A fitted model's guesses for materials that may not exist.

Calculations on Al₂RaF₈ (001) (C2/m) with ML-r2SCAN yield an ionisation energy of 8.89 eV.
With ML-r2SCAN+rVV10, we obtain for BeBaGeO₄ (011) (P1̄) an ionisation energy of 5.59 eV.